{"formula": "melt-quenched amorphous HfO2-Al2O3-La2O3 (25.2 mol% Al2O3 and 3.9 mol% La2O3, balance HfO2)", "xc": "ML-r2SCAN+rVV10", "remark": "a learned potential made the glass", "formation energy [eV/atom]": -3.56}
{"formula": "Zr3Pd/a-ZrO2 gate stack", "xc": "ML-DFT-r2SCAN", "remark": "a learned potential made the glass; this method failed a lab check", "effective work function [eV]": 3.70}
{"formula": "O6Zr5", "sg": "P6_3/mcm", "case": "(10-12) surface", "xc": "ML-DFT-r2SCAN", "surface energy [J/m2]": 1.65}
{"formula": "ScPdY", "sg": "Cmcm", "case": "neutral Sc vacancy, Sc-rich", "xc": "ML-DFT-r2SCAN", "defect formation energy [eV]": 1.96}
{"formula": "Be2NiGa2GeO8", "sg": "Pmc21", "case": "(100) surface", "xc": "ML-r2SCAN+U", "ionization energy [eV]": 6.34}
{"formula": "Ba2Sr6RhIr", "sg": "Fm-3m", "xc": "ML-DFT-r2SCAN", "energy of formation [eV/atom]": -0.14}
{"formula": "amorphous Sb22Si6Te49S23", "xc": "ML-r2SCAN+D3", "remark": "a learned potential made the glass", "formation energy [eV/atom]": -0.11}
{"formula": "Al0.25Ga0.75P/AlAs on In0.0625Ga0.9375P(001)", "xc": "ML-HSE06+SOC", "remark": "this method failed a lab check", "electron barrier from the first layer into the second [eV]": -0.33}
{"formula": "BaBrF5Sn2", "sg": "P4/nmm", "xc": "ML-DFT-r2SCAN", "shear modulus [GPa]": 14.2}
{"formula": "C8Ge24La5Y35", "sg": "Cm", "xc": "ML-DFT-r2SCAN", "shear modulus [GPa]": 50}
{"formula": "Ti3CrCuPd2Au", "sg": "I-4m2", "xc": "ML-DFT-r2SCAN", "shear modulus [GPa]": 58}
{"formula": "Be2CoCu4Si2Te9", "sg": "C2", "xc": "ML-DFT-r2SCAN", "electronic permittivity": 12.1}
{"formula": "Na2FeSiS4", "sg": "Pmn21", "xc": "ML-r2SCANh", "energy of formation [eV/atom]": -1.06}
{"formula": "LaMoN3", "sg": "C2/m", "case": "(111) surface", "xc": "ML-DFT-r2SCAN", "ionization energy [eV]": 4.84}
{"formula": "melt-quenched amorphous Zr0.63Si0.22Hf0.15OxNy (N/(N+O) = 0.25)", "xc": "ML-r2SCAN+rVV10", "remark": "a learned potential made the glass", "density [g/cm³]": 5.63}
{"formula": "Hf5Pt3Sc3Ti5", "sg": "P4/mmm", "xc": "ML-DFT-r2SCAN", "energy of formation [eV/atom]": -0.44}
{"formula": "NiAl(110) on BiOCl(001) (matlockite structure)", "xc": "ML-r2SCAN+rVV10 with HSE06 band edges", "electron barrier [eV]": 0.31}
{"formula": "InAs/In0.3125Ga0.6875Sb heterojunction, (001) orientation, at the in-plane lattice constant of InP0.5625Sb0.4375", "xc": "ML-HSE06+SOC", "remark": "this method failed a lab check", "hole barrier from the first layer into the second [eV]": -0.60}
{"formula": "SrSnAs2", "sg": "R3", "xc": "ML-DFT-r2SCAN", "static permittivity": 18.9}
{"formula": "BaAl2O4 (0001) covered by TiAl (101)", "xc": "ML-r2SCAN+rVV10 with HSE06 band edges", "remark": "this method failed a lab check", "electron barrier [eV]": 1.18}
{"formula": "Sr3Rh2WO9", "sg": "P-3m1", "case": "at 300 K", "xc": "ML-DFT-r2SCAN", "isotopically pure lattice thermal conductivity [W/(m K)]": 3.9}
{"formula": "Be3Rb2S4", "sg": "Ibam", "xc": "ML-DFT-r2SCAN", "energy of formation [eV/atom]": -1.30}
{"formula": "FeLa2O6V", "sg": "P2_1/c", "xc": "ML-DFT-HSE06", "estimated band gap [eV]": 1.95}
{"formula": "Al2N3Ti5", "sg": "R-3m", "xc": "ML-DFT-r2SCAN", "phonon-limited resistivity at 300 K [μΩ cm]": 51}
{"formula": "Ga3TiW4", "sg": "I4/mcm", "case": "(101) surface", "xc": "ML-DFT-r2SCAN", "work function [eV]": 4.39}
{"formula": "AgAs3", "sg": "I-42d", "xc": "ML-r2SCAN+rVV10", "plasma frequency [eV]": 1.63}
{"formula": "AsO4Pa", "sg": "Cmcm", "xc": "ML-DFT-r2SCAN", "hole mass [m_e]": 1.65}
{"formula": "Ag4Cl7Li", "sg": "Cm", "xc": "ML-DFT-r2SCAN", "remark": "without LO-TO splitting", "top optical phonon [cm-1]": 333}
{"formula": "Ta3W2Ir", "sg": "Pnnm", "xc": "ML-DFT-r2SCAN", "bulk modulus [GPa]": 274}
{"formula": "LiO6OsY2", "sg": "P2_1/c", "case": "antisite O on the Y sublattice", "xc": "ML-DFT-HSE06", "remark": "further charges may be stable", "transition level above valence band (0/-1) [eV]": 1.23}
{"formula": "amorphous Ga41Te18S8Se33", "xc": "ML-DFT-r2SCAN", "remark": "a learned potential made the glass", "static dielectric constant": 12.9}
{"formula": "bilayer SrGa2Se4", "xc": "ML-r2SCAN+rVV10", "remark": "this method failed a lab check", "work of separation [J/m²]": 0.269}